Machine-learning estimates, not calculations

ZrRu(110)/RuSi(110); estimated r²SCAN+rVV10 (remark: this method failed a lab check: work of separation); work of separation W$_{sep}$: 4.69 J/m2
Hf(0001) deposited on Ti-ended Ti$_{2}$SnC(0001); estimated r²SCAN+rVV10 (remark: this method has passed no lab check, and failed one on pairs that react); work of separation W$_{sep}$: 4.02 J/m2
LaPb$_{3}$(100)/K(100); estimated r²SCAN+rVV10; work of separation W$_{sep}$: 0.74 J/m2
R-3 MgTiO3(01-12) on I-42d AgInSe2(101); estimated r²SCAN+rVV10; work of separation W$_{sep}$: 0.61 J/m2
Rh(110)/TbZn(100); estimated r²SCAN+rVV10; work of separation W$_{sep}$: 4.82 J/m2
Pd(100)/SrS$_{2}$(100); estimated r²SCAN+rVV10 (remark: this method failed a lab check: work of separation); work of separation W$_{sep}$: 2.12 J/m2
SrHg(110)/Al(110); estimated r²SCAN+rVV10; work of separation W$_{sep}$: 1.74 J/m2
NdS(100)/Ni$_{3}$Se$_{2}$(10$\bar{1}$1); estimated r²SCAN+rVV10; work of separation W$_{sep}$: 1.6 J/m2
I-43m Pd16S7(110) on Fm-3m DyH2(110); estimated r²SCAN+rVV10; work of separation W$_{sep}$: 2.69 J/m2
LaRhO$_{3}$(001)/Si(100); estimated r²SCAN+rVV10; work of separation W$_{sep}$: 3.02 J/m2
Tl(0001) deposited on Ni$_{2}$Si(210); estimated r²SCAN+rVV10 (remark: this method has passed no lab check, and failed one on pairs that react); work of separation W$_{sep}$: 1.64 J/m2
MgCu$_{2}$(111)/SrMg$_{2}$N$_{2}$(0001); estimated r²SCAN+rVV10 (remark: this method failed a lab check: work of separation); work of separation W$_{sep}$: 1.52 J/m2
P63/mmc Be(0001) on P4/mmm TaRu(101); estimated r²SCAN+rVV10; work of separation W$_{sep}$: 4.26 J/m2
P63/mmc Co(10-11) on Ibam V6Si5(110); estimated r²SCAN+rVV10; work of separation W$_{sep}$: 4.68 J/m2
BaBr$_{2}$(101)/MgGeN$_{2}$(100); estimated r²SCAN+rVV10; work of separation W$_{sep}$: 0.88 J/m2
TbZn(100)/Nb$_{4}$O$_{5}$(100); estimated r²SCAN+rVV10; work of separation W$_{sep}$: 3.65 J/m2
TiAlN$_{2}$(001) [rock salt (100)]/SrHg(111); estimated r²SCAN+rVV10; work of separation W$_{sep}$: 1.23 J/m2
Ti$_{3}$AlN(110)/MgSiAs$_{2}$(101); estimated r²SCAN+rVV10 (remark: this method failed a lab check: work of separation); work of separation W$_{sep}$: 3.04 J/m2
Fd-3m TiW(100) [bcc (100)] on F-43m Li2AgSb(110); estimated r²SCAN+rVV10 (remark: this method failed a lab check: work of separation); work of separation W$_{sep}$: 2.05 J/m2
TiO(001)/As(0001); estimated r²SCAN+rVV10; work of separation W$_{sep}$: 1.63 J/m2
SrMg(110)/Sc$_{3}$InN(100); estimated r²SCAN+rVV10; work of separation W$_{sep}$: 1.42 J/m2
CoGa(110)/Ta$_{5}$Ge$_{3}$(110); estimated r²SCAN+rVV10; work of separation W$_{sep}$: 3.88 J/m2
C2/m Ni3Sn4(100) on Fm-3m LuN(100); estimated r²SCAN+rVV10 (remark: this method failed a lab check: work of separation); work of separation W$_{sep}$: 1.94 J/m2
Mg(0001)/LuNiSb(110); estimated r²SCAN+rVV10 (remark: this method failed a lab check: work of separation); work of separation W$_{sep}$: 1.48 J/m2
Pm-3m ScPt3(110) on P63/mmc Mg(10-11); estimated r²SCAN+rVV10; work of separation W$_{sep}$: 3.9 J/m2
NdCd(100)/TiAl(001); estimated r²SCAN+rVV10; work of separation W$_{sep}$: 2.8 J/m2
SrSn(010)/As(0001); estimated r²SCAN+rVV10; work of separation W$_{sep}$: 0.77 J/m2
Ag$_{2}$F(10$\bar{1}$0)/Au(111); estimated r²SCAN+rVV10; work of separation W$_{sep}$: 1.43 J/m2
Ni$_{2}$In$_{3}$(10$\bar{1}$0)/rhombohedral Ga$_{2}$O$_{3}$(10$\bar{1}$1); estimated r²SCAN+rVV10 (remark: this method failed a lab check: work of separation); work of separation W$_{sep}$: 1.72 J/m2
Zr$_{5}$Al$_{3}$C(10$\bar{1}$0)/CuS$_{2}$(100); estimated r²SCAN+rVV10; work of separation W$_{sep}$: 4.33 J/m2
CaMgC$_{2}$O$_{6}$(21$\bar{3}$4)/Sn$_{2}$S$_{3}$(001); estimated r²SCAN+rVV10; work of separation W$_{sep}$: 0.31 J/m2
Fm-3m TbTe(100) on F-43m AlSb(100); estimated r²SCAN+rVV10 (remark: this method failed a lab check: work of separation); work of separation W$_{sep}$: 1.11 J/m2